Surrogate-model predictions

Pt2B(0001) (P63/mmc) deposited on Sc3InN(110) (Pm-3m) by ML-predicted r²SCAN+rVV10 => work of separation 3.25 J m⁻²
tin(110) (I41/amd) deposited on YMg(111) (Pm-3m) by ML-predicted r²SCAN+rVV10 => work of separation 2.56 J m⁻²
palladium(110) (Fm-3m) deposited on V3Sn(110) (Pm-3n) by ML-predicted r²SCAN+rVV10 => work of separation 5.88 J m⁻²
radium(100) (Im-3m) deposited on silica(001) (P41212) by ML-predicted r²SCAN+rVV10 (remark: this method failed a lab check: work of separation) => work of separation 2.99 J m⁻²
YPd3(111) (Pm-3m) deposited on tin selenide (010) (Cmcm) by ML-predicted r²SCAN+rVV10 (remark: this method failed a lab check: work of separation) => work of separation 1.64 J m⁻²
LaZn(100) (Pm-3m) deposited on VNi3(112) (I4/mmm) by ML-predicted r²SCAN+rVV10 => work of separation 3.39 J m⁻²
Y4C5(100) (Pbam) deposited on barium ditelluride (101) (I4/mcm) by ML-predicted r²SCAN+rVV10 (remark: this method failed a lab check: work of separation) => work of separation 1.61 J m⁻²
sodium selenide (111) (Fm-3m) deposited on barium titanate (010) (Amm2) by ML-predicted r²SCAN+rVV10 => work of separation 0.43 J m⁻²
P63/mmc MnTe(10-10) on P-3m1 Mg3Sb2(0001) by ML-predicted r²SCAN+rVV10 => work of separation 0.54 J m⁻²
P42/mnm SnO2(110) on C2/c BiVO4(010) by ML-predicted r²SCAN+rVV10 => work of separation 1.26 J m⁻²
δ-MoN-type molybdenum mononitride (10−11)–magnesium(0001) interface by ML-predicted r²SCAN+rVV10 (remark: this method has passed no lab check, and failed one on pairs that react) => work of separation 2.39 J m⁻²
lanthanum oxide (110) (Ia-3) deposited on calcium stannate (001) (Pnma) by ML-predicted r²SCAN+rVV10 => work of separation 1.5 J m⁻²
anti-anatase-type dimolybdenum nitride (101)–Pt3Sn(111) interface by ML-predicted r²SCAN+rVV10 (remark: this method has passed no lab check, and failed one on pairs that react) => work of separation 3.12 J m⁻²
mercury polonide (100) (Fm-3m) deposited on nickel subsulfide (10-11) (R32) by ML-predicted r²SCAN+rVV10 => work of separation 1.14 J m⁻²
LiRhO2(0001) (R-3m) deposited on Rb2PtC2(10-10) (P-3m1) by ML-predicted r²SCAN+rVV10 => work of separation 1.12 J m⁻²
molybdenum mononitride (10-10) (P63mc) deposited on scandium trialuminide (100) (Pm-3m) by ML-predicted r²SCAN+rVV10 => work of separation 3.37 J m⁻²
LaRh2(110) (Fd-3m) deposited on copper niobium sulfide (100) (P-43m) by ML-predicted r²SCAN+rVV10 (remark: this method failed a lab check: work of separation) => work of separation 2.03 J m⁻²
Fm-3m Pd(100) on P6/mmm YbSi2(11-20) by ML-predicted r²SCAN+rVV10 => work of separation 3.7 J m⁻²
thulium(0001) (P63/mmc) deposited on niobium diboride (0001) (P6/mmm) by ML-predicted r²SCAN+rVV10 => work of separation 4.65 J m⁻²
tantalum(100) (Im-3m) deposited on lanthanum oxyorthosilicate (100) (P21/c) by ML-predicted r²SCAN+rVV10 (remark: this method failed a lab check: work of separation) => work of separation 1.67 J m⁻²
Ir3Si4(100) (Pnma) deposited on rhodium(111) (Fm-3m) by ML-predicted r²SCAN+rVV10 => work of separation 4.41 J m⁻²
copper dialuminide (110) (I4/mcm) deposited on scandium phosphate (110) (I41/amd) by ML-predicted r²SCAN+rVV10 (remark: this method failed a lab check: work of separation) => work of separation 0.71 J m⁻²
NbPd3(112) (I4/mmm) deposited on calcium chloride (110) (Pnnm) by ML-predicted r²SCAN+rVV10 (remark: this method failed a lab check: work of separation) => work of separation 0.72 J m⁻²
aluminum(110) (Fm-3m) deposited on Ge2As2Te5(0001) (P-3m1) by ML-predicted r²SCAN+rVV10 (remark: this method failed a lab check: work of separation) => work of separation 0.67 J m⁻²